amorphous La52Si30Al18 oxide; an ML model of a learned potential; mass density 4.75 g/cm^3